1L-SnSe on a NbS2 electrode / ML-r2SCAN+rVV10 with HSE06 band edges (remark: this method failed a lab check) / n-type Schottky barrier height: 1.5 eV
Hf3WN6 (No. 73), (N_Hf + Hf_N) defect complex, charge: 0 / ML-DFT-r2SCAN / swap energy ΔE_swap for two nearby atoms: 9.8 eV
LaIn2Ge (No. 123) / ML-DFT-PBEsol / bulk modulus B: 61 GPa
ruthenium in aluminum at 550 K / ML-DFT-r2SCAN / free energy of grain boundary segregation: -0.5 eV
LaGa3P4 (No. 215), neutral phosphorus vacancy, P-rich / ML-DFT-r2SCAN / formation energy E_f: 2.0 eV
ScCu on InAlP2(001) / ML-r2SCAN with HSE06 band edges (remark: this method failed a lab check) / n-type Schottky barrier height: 0.8 eV
Hf2In3B2 (P-6m2) / ML-DFT-r2SCAN / bulk modulus B: 109 GPa
Fm-3m TiN(100)/Pmn21 Cu2MgSiSe4(110) stack / ML-r2SCAN+rVV10 (remark: this method failed a lab check) / ideal work of separation (W_sep): 0.6 J/m2
CrCo3Ni2 (No. 12) / ML-DFT-r2SCAN / plasma frequency: 3.8 eV
I4/mmm In(110)/R3m InGaZnO4(11-20) interface / ML-r2SCAN+rVV10 with HSE06 band edges (remark: this method failed a lab check) / n-type Schottky barrier height: 0.1 eV
CuNb2GeSe4 (No. 121) / ML-DFT-r2SCAN (remark: without LO-TO splitting) / highest phonon wavenumber at q = 0 (without LO–TO splitting): 260 cm-1
Mo5NbN3 (No. 12) / ML-DFT-r2SCAN / bulk modulus B: 308 GPa
Fe(110)/rhombohedral oxyfluoride-structured YOF(0001) / ML-r2SCAN+rVV10 with HSE06 band edges / n-type Schottky barrier height: 2.7 eV
CuSi2N3 (No. 9) / ML-DFT-r2SCAN / high-frequency dielectric constant ε∞: 5.5
K4BaAsP (P21/m) / ML-DFT-r2SCAN / estimated band-gap energy: 0.8 eV
crystalline Ti3ZrC4/HfSiO4 gate stack, with 2 O/nm² at the interface / ML-DFT-r2SCAN (remark: a learned potential made the glass; this method failed a lab check) / gate electrode EWF: 3.8 eV
amorphous La–B–N–H (26 at.% La, 47 at.% B, 14 at.% N and 13 at.% H, mass density 2.179 g cm⁻³) / ML-r2SCAN+rVV10 (remark: a learned potential made the glass) / elastic modulus (E): 109 GPa
Cu2MnZn (No. 225) / ML-r2SCAN, quasi-harmonic to first order / r²SCAN orientation-averaged coefficient of linear thermal expansion at room temperature: 17 10⁻⁶/K
Fe2GaSi2 (No. 127), (210) face / ML-DFT-r2SCAN / surface energy: 1.5 J/m2
amorphous Al-Si-O-N (cation ratio Al:Si = 74:26, N/(N+O) = 0.4) / an ML model of a learned potential / density (d): 2.9 g/cm³
ZnAsSe (No. 2) / ML-r2SCAN+D4 / Tr(κL)/3 of the isotopically pure material at room temperature (BTE, r2SCAN functional): 5 W/mK
SrSiSnIr2 (No. 129) / ML-r2SCAN, from the Fermi surface / average unscreened plasma frequency: 4.0 eV
amorphous B70Sr30 oxynitride with 22% N / an ML model of a learned potential / density (d): 3.3 g/cm³
P-3m1 SnS2(0001)/Fddd Sc2Se3(001) interface / ML-r2SCAN+rVV10 with HSE06 band edges / VBO (film − the substrate): -2.0 eV
P4/mbm Hf3Si2(111) on Pca21 ZrO2(100) / ML-r2SCAN+rVV10 (remark: this method failed a lab check) / ideal work of separation (W_sep): 2.4 J/m2
NaMg2AlS4 (Pmn21) / ML-r2SCAN+rVV10 / effective mass of electrons: 0.3 m0
AgClBr in bilayer form / ML-r2SCAN+rVV10 (remark: this method failed a lab check) / work of adhesion (Wad): 0.24 J/m2
Pd2CuZn3 (No. 123) / ML-DFT-r2SCAN / estimated band-gap energy: 0.0 eV
P3121 BiPO4(0001)/R-3c Al6Ge5(11-20) stack / ML-r2SCAN+rVV10 (remark: this method failed a lab check) / ideal work of separation (W_sep): 1.9 J/m2
junction between BaxPb1−xTiO3 (x = 0.5) and KxNa1−xNbO3 (x = 0.5) on a (001) BaTiO3 substrate / an ML model of a dielectric-dependent hybrid with spin–orbit coupling (remark: this method failed a lab check) / CBO (second layer − the first layer): -0.3 eV
LaZn2GaGe (No. 44), (001) face / ML-DFT-r2SCAN / workfunction: 3.6 eV
amorphous hafnium barium zirconium silicon oxide (Ba/(Hf+Ba+Zr+Si) = 0.16, Zr/(Hf+Ba+Zr+Si) = 0.05, Si/(Hf+Ba+Zr+Si) = 0.02) / ML-r2SCAN+rVV10 (remark: a learned potential made the glass) / ΔE_form: -3.7 eV atom⁻¹